Estimates, from a fitted model

# ML-estimated high-frequency dielectric constant; ML-estimated Debye characteristic temperature [K]; ML-estimated CTE [10⁻⁶/K]
CdBr, 4.70 138 38.0
SBe2Sb2, 9.8 363 8.0
BeIn6Se10, 6.7 195 10.4
Pb3(BiO3)4, 6.4 269 10.0
KFe(MoO4)2, 3.72 292 15.4
Ge2Sb2SeO4, 7.1 266 12.4
copper strontium tin selenide [P31], 7.5 220 12.8
Bi2Se2.94Te0.06, 22.6 178 14.8
Mg0.9Fe0.1S, 5.1 493 14.2
Al2FeS4, 5.9 366 10.1
SiPd2S4, 7.3 222 13.2
YMoO3 [Pnma], 5.1 499 8.8
HGe2CoI4O14, 3.78 277 18.0
InAs0.16P0.84, 9.8 290 4.8
Zn2Si, 15.8 413 13.6
Fe2Ru3O8, 9.9 504 7.5